Rough figures, taken from calculations and perturbed at random.

Turning to the platinum–vacancy pair moving on the niobium sublattice in bcc Nb (Im-3m, #229), the approximate r2SCAN top of the highest hop in which the guest moves amounts to about 1.62 eV.
For Cl migration by the vacancy mechanism in SnO (P4/nmm, tetragonal, on O's site, paired with a vacancy of O, charge +1), the top of the highest hop in which the guest moves at the approximate HSE06 level of theory is about 0.6 eV.
The top of the highest hop in which the guest moves that approximate r2SCAN assigns to the tungsten–vacancy pair moving on the gold sublattice in fcc Au (Fm-3m, #225) is 1.9 eV.
Going by approximate HSE06, the top of the highest hop in which the guest moves for the sulfur–vacancy pair moving on the nitrogen sublattice in wurtzite AlN (P6_3mc, #186, q=+2) (remark: The guest and the vacancy have formal charges of one sign, so they may repel, and be kept together only by the definition) should be 3.9 eV.
The table lists the approximate r2SCAN top of the highest hop in which the guest moves for the boron–vacancy pair moving on the carbon sublattice in 3C-SiC (F-43m, #216, q=+1) as 3.3 eV.
[approximate r2SCAN] The top of the highest hop in which the guest moves for the silver–vacancy pair moving on the tantalum sublattice in bcc Ta (Im-3m, #229) is 0.74 eV.
The approximate r2SCAN number for the top of the highest hop in which the guest moves of As migration by the vacancy mechanism in C (Fd-3m, diamond-cubic, on C's site, paired with a vacancy of C, charge -1) (remark: r2SCAN's barrier changed by -0.77 eV from the smaller supercell to the larger, so it may not be converged in the cell's size) is about 8.88 eV.
In this work, the top of the highest hop in which the guest moves for the titanium–vacancy pair moving on the aluminum sublattice in zinc-blende AlAs (F-43m, #216, q=-2) at the approximate r2SCAN level is 0.9 eV.
For the oxygen–vacancy pair moving on the carbon sublattice in diamond-cubic C (Fd-3m, #227, q=-1, unpaired electrons: 3) (remark: The lowest form's or the saddle's largest moves, in the smaller cell and then in HSE06, add up to over 0.8 Å, so HSE06's value is less sure; If the spin changes on the way, to 1 unpaired electrons, the barrier in r2SCAN could be as low as 4.81 eV; If the spin changes on the way, to 1 unpaired electrons, the barrier in HSE06 could be as low as 5.16 eV), the approximate r2SCAN top of the highest hop in which the guest moves is about 4.9 eV.
We consider the zirconium–vacancy pair moving on the hafnium sublattice in polar orthorhombic HfO2 (Pca2_1, #29, q=-4) (remark: The r2SCAN search in 96 sites also met a path whose top is at only about 2.3 eV), for which the approximate HSE06 top of the highest hop in which the guest moves is about 2.37 eV.
With exchange and correlation described by approximate HSE06, the top of the highest hop in which the guest moves for the nitrogen–vacancy pair moving on the oxygen sublattice in bixbyite Sc2O3 (Ia-3, #206, q=+1) is about 1.20 eV.
The predicted top of the highest hop in which the guest moves for the tin–vacancy pair moving on the indium sublattice in bixbyite In2O3 (Ia-3, #206, q=-2), using approximate r2SCAN, is about 2.95 eV.
Going by approximate HSE06, the top of the highest hop in which the guest moves for the indium–vacancy pair moving on the zinc sublattice in wurtzite ZnO (P6_3mc, #186, q=-1) should be about 0.43 eV.
Applied to the gallium–vacancy pair moving on the titanium sublattice in C54 TiSi2 (Fddd, #70), approximate r2SCAN gives the top of the highest hop in which the guest moves as about 2.55 eV.
The table lists the approximate r2SCAN top of the highest hop in which the guest moves for the vanadium–vacancy pair moving on the aluminum sublattice in fcc Al (Fm-3m, #225) as about 1.61 eV.
Using approximate HSE06, we find that the top of the highest hop in which the guest moves for the yttrium–vacancy pair moving on the tin sublattice in rutile SnO2 (P4_2/mnm, #136, q=-5) (remark: r2SCAN's barrier changed by -0.40 eV from the smaller supercell to the larger, so it may not be converged in the cell's size; The guest and the vacancy have formal charges of one sign, so they may repel, and be kept together only by the definition) is about 2.20 eV.
